Estimated by a model fitted to DFT

Crystal & Theory & Work of interfacial separation [J/m^2] \\
\hline
HgCdO₂(100) grown on SnO₂(110) & ML-r²SCAN+rVV10 & 0.98 \\